Estimates, from a fitted model

Columns: ML-estimated band gap [eV]; ML-estimated T_m [K]; ML-estimated Young's modulus [GPa]; ML-estimated linear coefficient of thermal expansion [10⁻⁶/K]
Zn<sub>3</sub>(PSe<sub>4</sub>)<sub>2</sub>, 2.2, 994, 48.5, 13
SrCdSi<sub>2</sub>O<sub>6</sub> (C2/c, #15), 5.4, 1712, 133, 9
FeH<sub>4</sub>N<sub>2</sub>O<sub>6</sub>, 3.0, 462, 32.4, 23
Ba3TiRuO7, 1.1, 1898, 138, 11
SnSTe, 0.9, 908, 36.2, 14
CsInSn<sub>1.3</sub>Ge<sub>0.7</sub>Se<sub>6</sub>, 2.0, 987, 29.9, 15
As<sub>0.85</sub>P<sub>0.15</sub>S, 2.3, 582, 18.3, 29
Rb<sub>3</sub>Li<sub>9</sub>(PS<sub>4</sub>)<sub>4</sub>, 3.7, 1006, 32.5, 23
CaGa(NO<sub>3</sub>)<sub>5</sub>, 4.6, 563, 27.7, 24
Cs<sub>5</sub>Ti<sub>6</sub>AgS<sub>27</sub>, 1.5, 908, 29.6, 21
Ba<sub>2</sub>SmInO<sub>5</sub>, 3.8, 2022, 116, 11
Cs<sub>2</sub>Sb<sub>2</sub>Cl<sub>6</sub>, 2.4, 660, 19.8, 31
GaAlTe<sub>2</sub>, 1.6, 1043, 35.2, 16
Gd2Cd3Ge3O12 (Ia-3d), 3.9, 1707, 126, 6.9
Al<sub>0.77</sub>Mn<sub>0.23</sub>N, 3.1, 2126, 267, 4.5
Ca<sub>2</sub>Sr<sub>2</sub>ZnTe<sub>5</sub>, 2.3, 1479, 52, 17
CoAlCl<sub>4</sub>, 3.4, 637, 23.3, 21
La<sub>0.1</sub>Ce<sub>0.9</sub>BN<sub>2</sub>, 2.9, 2113, 188, 8
In<sub>2</sub>Li<sub>2</sub>SiTe<sub>6</sub>, 1.6, 911, 31.2, 12
Si<sub>0.94</sub>Ge<sub>0.06</sub>C, 2.8, 2617, 430, 2.6
SmV0.15Nb0.85O4, 4.3, 1939, 150, 8
Yb<sub>0.96</sub>Ca<sub>0.04</sub>Mg<sub>2</sub>Bi<sub>2</sub>, 0.22, 1180, 59, 15
RbTlAs2S4, 2.2, 695, 23.7, 25
Ba<sub>2</sub>SbRhSe<sub>5</sub>, 1.1, 1272, 52, 14
CuCd<sub>2</sub>AlSe<sub>4</sub>, 1.8, 1359, 56, 6.9
Ba2CrS4, 1.2, 1506, 50, 15
Tm(TlSe)<sub>3</sub>, 1.2, 1052, 38.1, 17
GdBSeO<sub>2</sub>, 3.2, 1388, 52, 10
Na0.9InSe2H0.1, 2.6, 1042, 50, 21
Cu<sub>2</sub>ZnSn<sub>0.7</sub>Si<sub>0.3</sub>S<sub>4</sub>, 1.8, 1288, 82, 10
Fe0.8Mn0.2BiSe3O9, 2.4, 901, 56, 14
RbSb(SO<sub>4</sub>)<sub>2</sub>, 4.6, 779, 35.5, 24